Task: estimate the ML-r²SCAN result for KPt2In2 [I4/mmm].
Answer: formation energy -0.5 eV/atom

Task: estimate the ML-GGA-PBEsol result for V4GaSc4 [I4/m].
Answer: predicted band gap 0.0 eV

Task: estimate the ML-r²SCAN result for a-Si0.54Sc0.35Ta0.11O1.88 (remark: a learned potential made the glass).
Answer: formation energy -3.2 eV/atom

Task: estimate the ML-r²SCAN result for the WC/Ge (111) contact.
Answer: interface energy 2.6 J/m²

Q: What does ML-r²SCAN give for Ga10Ag2Te7Se8S [Cmm2]?
A: The electronic permittivity by r2SCAN is 7.8.

Task: estimate the ML-r²SCAN result for the (10-1) surface of Hf6B5 [C2/m].
Answer: surface energy 2.5 J/m2

Q: What does ML-HSE06 give for a-Ge17S70Te13 (remark: a learned potential made the glass)?
A: The predicted gap without tail states is 2.5 eV.

Q: What does ML-PBEsol + spin-orbit coupling give for La2MnSb4 [P-4m2]?
A: The phonon-limited resistivity at 300 K is 39 μΩ cm.